Machine-learning estimates for possibly hypothetical materials (not simulated directly).

With ML-r²SCAN with HSE06 band edges, we obtain for an YPt2/4H-SiC(000-1) Schottky contact (remark: this method failed a lab check) a barrier height ΦBn of 1.1 eV.

Calculations on a Mg2Cu/GaN(10-10) Schottky contact with ML-r²SCAN with HSE06 band edges (remark: this method failed a lab check) yield a barrier height ΦBn of 1.3 eV.

Calculations on MgAu on SiGe(001) with ML-r²SCAN with HSE06 band edges (remark: this method failed a lab check) yield a barrier height ΦBn of 0.7 eV.

With ML-r²SCAN with HSE06 band edges, we obtain for a RhGa/6H-SiC(000-1) Schottky contact (remark: this method failed a lab check) a barrier height ΦBn of 1.3 eV.